ML-r²SCAN gives Ba4Sr3CaInPd8Pt3 [Cm] an interband ε2 (0.5 eV) of 39.
ML-r²SCAN gives K2PdFeAl4 [Amm2] an interband ε2 (0.5 eV) of 41.
ML-r²SCAN predicts that VCr2Rh [F-43m] has an interband ε2 (0.5 eV) of 69.
ML-r²SCAN predicts that AuBe5-type GdCu5 has an interband ε2 (0.5 eV) of 144.
ML-r²SCAN predicts that Zr2Si2IrRuRh [Im-3] has an interband ε2 (0.5 eV) of 28.
ML-r²SCAN gives MgWPt2 [P4/mmm] an interband ε2 (0.5 eV) of 39.
ML-r²SCAN gives Cu2Sc2As2O [I4/mmm] an interband ε2 (0.5 eV) of 12.
ML-r²SCAN gives YAu6In2 [P3m1] an interband ε2 (0.5 eV) of 96.
ML-r²SCAN predicts that In5GeP [P4/mmm] has an interband ε2 (0.5 eV) of 88.
ML-r²SCAN predicts that InIr4O8 [F-43m] has an interband ε2 (0.5 eV) of 13.
ML-r²SCAN gives YFe14Ni2Ge3N [P-42m] an interband ε2 (0.5 eV) of 77.
ML-r²SCAN predicts that DyIr4B [P6/mmm] has an interband ε2 (0.5 eV) of 100.
ML-r²SCAN+rVV10 gives AgBiTiSe4 [Imma] an interband ε2 (0.5 eV) of 8.
ML-r²SCAN gives HfZrSnC [P63mc] an interband ε2 (0.5 eV) of 28.
ML-r²SCAN gives La6Sc4As3S3 [Pmm2] an interband ε2 (0.5 eV) of 54.
ML-r²SCAN predicts that Li2Zr2ZnS2 [Pmma] has an interband ε2 (0.5 eV) of 27.
ML-r²SCAN predicts that RhPdP [F-43m] has an interband ε2 (0.5 eV) of 30.
ML-r²SCAN gives Pt2P [Pnma] an interband ε2 (0.5 eV) of 43.
ML-r²SCAN predicts that FeMgZn4 [I41/amd] has an interband ε2 (0.5 eV) of 58.
ML-r²SCAN predicts that Au2NbPt [Fm-3m] has an interband ε2 (0.5 eV) of 62.
ML-r²SCAN gives ZrBe3CoRh8W3 [Fm-3m] an interband ε2 (0.5 eV) of 69.
ML-r²SCAN gives LaPdAgZn2 [P4/nmm] an interband ε2 (0.5 eV) of 95.
ML-r²SCAN gives Ca5Ga3Sn3SbRu [P-6m2] an interband ε2 (0.5 eV) of 23.
ML-r²SCAN gives Zn5SiHf6 [Immm] an interband ε2 (0.5 eV) of 58.
ML-r²SCAN predicts that V2CoPd3Al2 [P3m1] has an interband ε2 (0.5 eV) of 62.
ML-r²SCAN gives Mg5Al10Ag3H2Au20 [P21/c] an interband ε2 (0.5 eV) of 128.
ML-r²SCAN gives HfMg2ZnIn2AuSe [P-3m1] an interband ε2 (0.5 eV) of 30.
ML-r²SCAN predicts that MnY2B4 [Immm] has an interband ε2 (0.5 eV) of 32.
ML-r²SCAN predicts that Pr2Co2SiC [Immm] has an interband ε2 (0.5 eV) of 40.
ML-r²SCAN predicts that Ba3Pt8Ag [R3m] has an interband ε2 (0.5 eV) of 38.
ML-r²SCAN predicts that Co3NiCu4 [R3] has an interband ε2 (0.5 eV) of 70.
ML-r²SCAN gives AlV6Hg6 [P6/mmm] an interband ε2 (0.5 eV) of 49.